| Compound | Symmetry | System | Method | Remark | Electron affinity χ [eV] |
|---|---|---|---|---|---|
| (1 -3 1) H1 Np1 O6 Sr2 surface | P1 | from the bulk band edges | ML-r²SCAN | - | 3.90 |
| (1 1 2) Al1 Cs1 F4 surface | I41/a | from the bulk band edges | ML-r²SCAN | - | 1.38 |
| (0 1 0) Ag3 P11 surface | Cm | from the bulk band edges | ML-HSE | - | 3.75 |
| BaMgSi4O10 | P21212 | (001) surface, from the bulk band edges | ML-HSE | - | -0.41 |
| (0 0 1) Cl4 K2 Mn1 surface | I4/mmm | from the bulk band edges | ML-HSE | - | 0.83 |
| (0001) Au2 F18 Rb4 Si1 surface | R-3m | from the bulk band edges | ML-HSE | - | 5.62 |
| Sr3Al2P4 | C2/c | (101) surface, from the bulk band edges | ML-HSE | - | 2.03 |
| (01-15) Ir1 Mn4 O18 Pu1 Zn6 surface | R-3m | from the bulk band edges | ML-r²SCAN | - | 5.26 |
| Cu10Cd3Zn2Sn5S20 | C2 | (001) surface, from the bulk band edges | ML-HSE | - | 4.53 |
| (0 0 1) Ca3 Fe2 N4 surface | Imm2 | from the bulk band edges | ML-HSE | - | 0.94 |
| (0 0 1) Fr1 S2 surface | I4/mcm | from the bulk band edges | ML-r²SCAN | - | 1.82 |
| (1 0 1) Br1 I1 Pb1 surface | Pnma | from the bulk band edges | ML-HSE | - | 3.60 |
| (1 0 -1) Al3 Sc1 Se6 surface | P21/m | from the bulk band edges | ML-HSE | - | 4.38 |
| MgZn2S3 | Cmc21 | (100) surface, from the bulk band edges | ML-r2SCAN+rVV10 | - | 3.41 |
| (10-11) Al3 B4 O12 Y1 surface | R32 | from the bulk band edges | ML-r²SCAN | - | 1.69 |
| LiIn3As2Se2 | P-4m2 | (001) surface, from the bulk band edges | ML-r2SCAN+rVV10 | - | 4.04 |
| (0 1 0) Hf1 O8 Tc3 surface | Cm | from the bulk band edges | ML-r²SCAN | - | 4.75 |
| (1 1 0) O8 P1 V1 Y2 surface | I-4m2 | from the bulk band edges | ML-HSE | - | 4.18 |
| (0 0 1) Cl17 Cs7 Fe1 Mo2 surface | I41/amd | from the bulk band edges | ML-r2SCAN+U+rVV10 | - | 3.85 |
| (11-20) Ca1 O4 Y2 surface | P63 | from the bulk band edges | ML-r²SCAN | - | 0.61 |
| (1 1 1) ordered K0.5Rb0.5NaNdNbO5 surface | P2221 | from the bulk band edges | ML-HSE | 4f levels left out | 0.53 |
| (0 1 0) Hg1 S8 W4 surface | Amm2 | from the bulk band edges | ML-HSE | - | 3.79 |
| (1 0 0) As1 Ca4 S4 Sc1 surface | Amm2 | from the bulk band edges | ML-HSE | - | 2.84 |
| (0 1 0) As1 Ga2 O8 Ta1 surface | Cmmm | from the bulk band edges | ML-HSE | - | 5.51 |